Estimates for ideal, clean interfaces

We ran ML-predicted r2SCAN+rVV10 on Pnma La2TiO5(100) on I4/m CsAgO(110) and found that its work of separation is 0.87 J/m².

We ran ML-predicted r2SCAN+rVV10 on YPd$_{3}$ (111)/Ir (111) and found that its work of separation is 3.84 J/m².

We ran ML-predicted r2SCAN+rVV10 on Pm-3m ZrIr3(100) on Fm-3m Al(100) and found that its work of separation is 6.71 J/m².

We ran ML-predicted r2SCAN+rVV10 on TbTe (100)/orthorhombic BaTiO$_{3}$ (010) (remark: this method failed a lab check: work of separation) and found that its work of separation is 0.95 J/m².

When BP (110)/OsAl$_{2}$ (001) is calculated with ML-predicted r2SCAN+rVV10, the work of separation is 2.17 J/m².

We ran ML-predicted r2SCAN+rVV10 on AgI (110)/Si (110) and found that its work of separation is 1.03 J/m².

When Im-3m Fe(110) on Im-3m Mo(110) is calculated with ML-predicted r2SCAN+rVV10, the work of separation is 5.13 J/m².

When Co$_{2}$MnSi (110)/RuO$_{2}$ (100) is calculated with ML-predicted r2SCAN+rVV10, the work of separation is 2.65 J/m².

When Cmcm Nb2B3(010) on Pm-3m TlBr(110) is calculated with ML-predicted r2SCAN+rVV10 (remark: this method failed a lab check: work of separation), the work of separation is 1.36 J/m².

When SrMg (110)/CrSb (0001) is calculated with ML-predicted r2SCAN+rVV10, the work of separation is 1.57 J/m².

We ran ML-predicted r2SCAN+rVV10 on InGaO$_{3}$ (11$\bar{2}$0)/FeAs$_{2}$ (101) and found that its work of separation is 1.49 J/m².

We ran ML-predicted r2SCAN+rVV10 on Fe (110)/RuO$_{2}$ (110) and found that its work of separation is 3.36 J/m².

We ran ML-predicted r2SCAN+rVV10 on ZrB$_{2}$ (11$\bar{2}$0)/YTaO$_{4}$ (001) (remark: this method failed a lab check: work of separation) and found that its work of separation is 1.7 J/m².

We ran ML-predicted r2SCAN+rVV10 on Ir$_{3}$Ge$_{7}$ (110)/RbYS$_{2}$ (10$\bar{1}$4) (remark: this method failed a lab check: work of separation) and found that its work of separation is 0.7 J/m².

We ran ML-predicted r2SCAN+rVV10 on In(101) on KCl(110) (rock salt structure) (remark: this method failed a lab check: a work of adhesion's change between two substrates) and found that its work of separation is 0.34 J/m².

When MoSi-ended Mo$_{3}$Si (001) (A15 structure) covered by Li (110) is calculated with ML-predicted r2SCAN+rVV10 (remark: this method has passed no lab check, and failed one on pairs that react), the work of separation is 2.12 J/m².

We ran ML-predicted r2SCAN+rVV10 on Fm-3m Ag(110) on R-3m KErS2(0001) (remark: this method failed a lab check: work of separation) and found that its work of separation is 0.33 J/m².

We ran ML-predicted r2SCAN+rVV10 on I4/m Nb4N5(100) on P6/mmm CoSn(10-10) and found that its work of separation is 2.04 J/m².

When MoP (10$\bar{1}$1)/PdTe (10$\bar{1}$0) is calculated with ML-predicted r2SCAN+rVV10, the work of separation is 2.02 J/m².

We ran ML-predicted r2SCAN+rVV10 on MoB$_{2}$ (10$\bar{1}$4) (rhombohedral MoB$_{2}$ structure) covered by Sc (0001) (remark: this method has passed no lab check, and failed one on pairs that react) and found that its work of separation is 4.25 J/m².

We ran ML-predicted r2SCAN+rVV10 on Pd$_{5}$B$_{2}$ (100)/SnS (100) (remark: this method failed a lab check: work of separation) and found that its work of separation is 1.57 J/m².

We ran ML-predicted r2SCAN+rVV10 on Zn$_{2}$PN$_{3}$ (100)/NaInSe$_{2}$ (10$\bar{1}$4) and found that its work of separation is 0.62 J/m².

We ran ML-predicted r2SCAN+rVV10 on Nb$_{3}$B$_{2}$ (100)/TiAl$_{3}$ (112) and found that its work of separation is 3.91 J/m².

We ran ML-predicted r2SCAN+rVV10 on MnPt (110)/Cu$_{2}$HgSiTe$_{4}$ (110) (remark: this method failed a lab check: work of separation) and found that its work of separation is 1.65 J/m².

We ran ML-predicted r2SCAN+rVV10 on Hf-ended SrHfO$_{3}$ (010) (orthorhombic perovskite structure) covered by Cd (0001) (remark: this method failed a lab check: a work of adhesion's change between two substrates) and found that its work of separation is 0.68 J/m².

We ran ML-predicted r2SCAN+rVV10 on P-62m NaO(10-10) on P212121 KAs(001) and found that its work of separation is 0.77 J/m².

When P6422 TaSi2(0001) on P63/m Ca5P3O12F(0001) is calculated with ML-predicted r2SCAN+rVV10 (remark: this method failed a lab check: work of separation), the work of separation is 1.08 J/m².

When CrSb (10$\bar{1}$0)/ZnAl$_{2}$O$_{4}$ (110) is calculated with ML-predicted r2SCAN+rVV10 (remark: this method failed a lab check: work of separation), the work of separation is 1.25 J/m².

We ran ML-predicted r2SCAN+rVV10 on Cmcm ScGe(010) on I4/mmm TaNi2(110) and found that its work of separation is 3.2 J/m².

When Cu (110)/NbAu$_{2}$ (10$\bar{1}$0) is calculated with ML-predicted r2SCAN+rVV10, the work of separation is 3.81 J/m².

When SiC (10$\bar{1}$0) (4H structure) covered by Pd (001) is calculated with ML-predicted r2SCAN+rVV10 (remark: this method failed its lab check), the work of separation is 3.53 J/m².

We ran ML-predicted r2SCAN+rVV10 on Im-3m Li(111) on P6/mmm YCu5(11-21) and found that its work of separation is 1.92 J/m².